Estimates, from a fitted model

Columns: ML-estimated effective electron mass [m₀]; ML-estimated volume per atom [Å³/atom]
Ag2S7Sb3Tl3, 0.467 25.0
CdHg2Se3, 0.0450 28.3
Re3P7, 0.62 14.59
NdTe₂H₅O₈, 1.51 12.17
Cd₃Si₂S₇, 0.290 22.4
Rb₇FO₆, 0.77 22.7
TcBr3.68F0.32 (Pbca), 7.5 28.7
Te(AlS₂)₂, 0.57 23.6
Mn4GeSe2, 0.91 17.47
Cd₁.₄₅In₁.₁Sn₀.₃₈₂₅Zr₀.₀₆₇₅O₄, 0.210 12.87
Eu₄Cd₂GaAs₅, 0.217 26.0
NdCoSn₃O₉, 0.381 12.09
Ba₀.₈Sr₀.₂ZrO₃, 0.65 14.61
TeBr₄, 1.15 35.4
MgGeAs₂, 0.096 24.3
ScV3N6, 1.10 11.43